K$_9$Bi$_3$Mo$_2$S$_9$O$_6$ [P-3m1] was studied in ML-r²SCAN, where its ion-clamped dielectric constant equals 4.42.

Within ML-r2SCAN+rVV10, C$_{24}$H$_{28}$I$_2$N$_4$Pd [P-1] is found to have an electron effective mass m* of 9.2 m_e.

Within ML-r²SCAN, cobalt monophosphide [Pnma] is found to have a direction-averaged coefficient of linear thermal expansion (CLTE) at 300 K of 9.6 ×10⁻⁶ K⁻¹.

Within ML-r2SCAN+rVV10, melt-quenched amorphous Al–Ti–B–O–N (25.9 at.% Al, 12.7 at.% Ti, 3.8 at.% B, 32.8 at.% O and 24.8 at.% N) (remark: a learned potential made the glass) is found to have a Young's modulus of elasticity of 166 GPa.

Within ML-r2SCAN+rVV10, Y4SnPTe2 [P2/m] is found to have a plasma energy ħω_p of 3.36 eV.

amorphous SiO2/HfO2 with an oxide layer of 50% Mg and 50% Te was studied in ML-r²SCAN (remark: a learned potential made the glass; this method failed a lab check; the HfO2 is largely crystalline), where its V$_{th}$ shift equals -0.524 V.

A dilute Sn impurity in titanium [P6/mmm] was studied in ML-r²SCAN, where its heat of solution with respect to the pure elemental solute equals -1.07 eV.

Sr$_3$Ti$_4$O$_{11}$ [Cmmm] was studied in ML-r²SCAN, where its electron effective mass m* equals 0.83 m_e.